At the ML-HSE06 level, Si at the Ga position (Si$_{\mathrm{Ga}}$) in GaLaO$_3$ [Pnma] (remark: further charges may be stable) shows a transition level above valence band (+1/0) of 5.48 eV. At the ML-r2SCAN+rVV10 level, (SrO)$_{0.781}$(SiO$_2$)$_{0.177}$(La$_2$O$_3$)$_{0.042}$ glass (remark: a learned potential made the glass) shows a formation energy of -3.17 eV/atom. According to ML-r2SCAN with HSE06 band edges, Zr at the La position (Zr$_{\mathrm{La}}$) in SnCuLa$_3$S$_7$ [P6$_3$] (at the chemical potential limit most favorable to the defect) (remark: further charges may be stable) has a formation energy with Fermi level in mid gap of 1.19 eV. According to ML-r2SCAN with HSE06 band edges, YB12 on InP(110) (remark: this method failed a lab check) has an electron barrier of 0.11 eV. According to ML-r2SCAN+rVV10, CuPd(110) on Mo2C(111) (ζ-Fe2N structure) (remark: this method failed a lab check) has a work of separation of 3.41 J/m². According to ML-r2SCAN, amorphous SiO2/HfO2 with an oxide layer of Ta, at 10.9×10¹⁴ cations/cm² (remark: a learned potential made the glass; this method failed a lab check; the HfO2 is largely crystalline) has a threshold shift of -0.220 V. According to ML-r2SCAN, ordered Hf$_{1.5}$Zr$_{0.5}$N(102) [Pm] has an adsorption energy of H2O by r2SCAN of -1.40 eV. According to ML-r2SCAN+rVV10 with HSE06 band edges, the single-layer MoSSe (S side down)/titanium diselenide interface (remark: this method failed a lab check) has an electron barrier of 1.03 eV.